Surrogate-model predictions for known or invented materials

With ML-r²SCAN, we obtain for Zr3Sc2Ga2O12 in Immm (remark: without LO-TO splitting) a top optical phonon of 775 cm-1.
With ML-r2SCAN+rVV10, we obtain for Ca$_2$AsI in R$\bar{3}$m (remark: without LO-TO splitting) a top optical phonon of 237 cm-1.
Calculations on HfNH in Pnma with ML-r²SCAN (remark: without LO-TO splitting) yield a top optical phonon of 1632 cm-1.
With ML-r²SCAN, we obtain for MnY2S4 in C2/m (remark: without LO-TO splitting) a top optical phonon of 333 cm-1.
With ML-r2SCAN+rVV10, we obtain for CaAl2S4 in Cccm (remark: without LO-TO splitting) a top optical phonon of 532 cm-1.
With ML-r²SCAN, we obtain for the Y-Ni-Zn compound YNiZn$_2$ in Cmcm (remark: without LO-TO splitting) a top optical phonon of 218 cm-1.
With ML-PBEsol+U, we obtain for lutetium copper ruthenium oxide (Lu$_2$CuRuO$_6$) in C2/m (remark: without LO-TO splitting) a top optical phonon of 671 cm-1.
Calculations on the Sr-Au-In compound SrAuIn$_2$ in Cmcm with ML-r²SCAN (remark: without LO-TO splitting) yield a top optical phonon of 145 cm-1.
With ML-r²SCAN, we obtain for zirconium palladium aluminum antimonide (Zr$_2$Pd$_2$AlSb) in I$\bar{4}$2d (remark: without LO-TO splitting) a top optical phonon of 294 cm-1.
With ML-r²SCAN, we obtain for Lu4Ti3O12 in P-1 (remark: without LO-TO splitting) a top optical phonon of 778 cm-1.
Calculations on K$_2$CdGeTeSeS$_2$ in Cc with ML-r2SCANh (remark: without LO-TO splitting) yield a top optical phonon of 380 cm-1.
Calculations on Ac$_2$PH$_2$Cl in P$\bar{3}$m1 with ML-r²SCAN (remark: without LO-TO splitting) yield a top optical phonon of 917 cm-1.
With ML-r2SCANh, we obtain for Sr$_3$Ti$_2$AtHPbO$_{12}$ in I222 (remark: without LO-TO splitting) a top optical phonon of 2427 cm-1.
Calculations on Sr$_3$Ca$_2$Zn$_5$Se$_5$O$_5$ in P$\bar{1}$ with ML-r²SCAN (remark: without LO-TO splitting) yield a top optical phonon of 609 cm-1.
With ML-HSE, we obtain for CoGeO$_3$ in P$\bar{3}$1m (remark: without LO-TO splitting) a top optical phonon of 782 cm-1.
Calculations on GeSbF$_5$ in I$\bar{4}$ with ML-r2SCAN+U (remark: without LO-TO splitting) yield a top optical phonon of 568 cm-1.